Learned estimates of DFT results for possibly hypothetical materials (not first-principles results):

[ML-r²SCAN+rVV10] 1L phosphorene/Ru (0001) interface: unrelaxed work of separation W_sep = 3.80 J/m2
[ML-r²SCAN+rVV10] monolayer InSe on Pd(110): unrelaxed work of separation W_sep = 1.36 J/m2
[ML-r²SCAN+rVV10] 1L WSi2N4/Ru (10-11) interface: unrelaxed work of separation W_sep = 0.61 J/m2
[ML-r²SCAN+rVV10] 1L h-BN/VS2 interface: unrelaxed work of separation W_sep = 0.29 J/m2
[ML-r²SCAN+rVV10] 1L WSe2/HfTe2 interface: unrelaxed work of separation W_sep = 0.26 J/m2
[ML-r²SCAN+rVV10] 1L BiOCl/Ru (11-20) interface: unrelaxed work of separation W_sep = 0.87 J/m2
[ML-r²SCAN+rVV10] 1L GeS/TaS2 interface: unrelaxed work of separation W_sep = 0.37 J/m2
[ML-r²SCAN+rVV10] 1L GaS/WSi2 (110) interface: unrelaxed work of separation W_sep = 0.63 J/m2
[ML-r²SCAN+rVV10] 1L arsenene/Au (110) interface: unrelaxed work of separation W_sep = 1.00 J/m2
[ML-r²SCAN+rVV10] monolayer MoSi2N4 on TaS2: unrelaxed work of separation W_sep = 0.32 J/m2
[ML-r²SCAN+rVV10] monolayer GaS on Pb(110): unrelaxed work of separation W_sep = 0.28 J/m2
[ML-r²SCAN+rVV10] monolayer InSe on Pb(100): unrelaxed work of separation W_sep = 0.30 J/m2
[ML-r²SCAN+rVV10] 1L TiS3/VSe2 interface: unrelaxed work of separation W_sep = 0.31 J/m2
[ML-r²SCAN+rVV10] 1L SnO/ZrTe2 interface: unrelaxed work of separation W_sep = 0.21 J/m2
[ML-r²SCAN+rVV10] 1L PtSe2/Td-WTe2 interface: unrelaxed work of separation W_sep = 0.27 J/m2
[ML-r²SCAN+rVV10] monolayer BiOI on W(110): unrelaxed work of separation W_sep = 0.79 J/m2
[ML-r²SCAN+rVV10] monolayer MoSSe (S side down) on Sb(0001): unrelaxed work of separation W_sep = 0.26 J/m2
[ML-r²SCAN+rVV10] monolayer MoSi2N4 on HfN(100): unrelaxed work of separation W_sep = 0.83 J/m2
[ML-r²SCAN+rVV10] 1L InSe/ZrSiSe interface: unrelaxed work of separation W_sep = 0.28 J/m2
[ML-r²SCAN+rVV10] 1L BiOCl/Os (0001) interface: unrelaxed work of separation W_sep = 0.46 J/m2
[ML-r²SCAN+rVV10] 1L WSi2N4/Sn (101) interface: unrelaxed work of separation W_sep = 0.29 J/m2
[ML-r²SCAN+rVV10] 1L α-In2Se3 (tetrahedral In down)/Ag (100) interface: unrelaxed work of separation W_sep = 0.56 J/m2
[ML-r²SCAN+rVV10] 1L Bi2Te3/Td-MoTe2 interface: unrelaxed work of separation W_sep = 0.25 J/m2
[ML-r²SCAN+rVV10] 1L h-BN/NbS2 interface: unrelaxed work of separation W_sep = 0.29 J/m2